A fitted model's guesses for materials that may not exist (not simulated directly):

According to ML-r2SCAN with HSE06 band edges, interstitial Te in Bi2HgTe4 (R-3m) (remark: further charges may be stable) has a transition level above valence band (+1/0) of 0.4 eV.